| compound | symmetry | system | method | remark | result |
|---|---|---|---|---|---|
| Cd₂₁Ge₂Te₁₀S₁₄ | Fdd2 | S-on-Te antisite, at the defect's most favorable μ limit | ML-r2SCAN+rVV10 with HSE06 band edges | further charges may be stable | formation energy with Fermi level at valence band top (charge 0) 0.00 eV |
| CdAg₂SiS₄ | Pmn2₁ | - | ML-DFT (r2SCAN) | - | largest shear d 16.1 pC/N |
| NiAuNb₂ | P4/mmm | - | ML-DFT (r2SCAN) | - | elastic constant (C66) 93.2 GPa |
| Ni₂CaGe | Cmmm | - | ML-DFT (r2SCAN) | - | resistivity times mean free path along worst axis 25.4 ×10⁻¹⁶ Ω m² |